ML estimates for possibly hypothetical materials (not calculations):

Al$_{2}$O$_{3}$(100) (C2/m)/Sc$_{2}$O$_{3}$(100) (Ia-3) junction by ML-r2SCAN+rVV10 with HSE06 band edges => valence offset (film less substrate) -0.47 eV
Cu$_{3}$TaS$_{4}$(100) (P-43m)/Rb$_{2}$TeCl$_{6}$(110) (Fm-3m) junction by ML-r2SCAN+rVV10 with HSE06 band edges => valence offset (film less substrate) 1.69 eV
LiF(100) (Fm-3m)/PbS(100) (Fm-3m) junction, coincidence cell 2 by ML-r2SCAN+rVV10 with HSE06 band edges => valence offset (film less substrate) -5.19 eV
GeO$_{2}$(10-11) (P3$_{1}$21)/SrTiO$_{3}$(100) (Pm-3m) junction, coincidence cell 2 by ML-r2SCAN+rVV10 with HSE06 band edges => valence offset (film less substrate) -1.44 eV